The (0001) facet of Lu1 O2 Sc1 (R-3m, no. 166) was studied in ML-r²SCAN+rVV10, where its surface energy equals 1.5 J/m².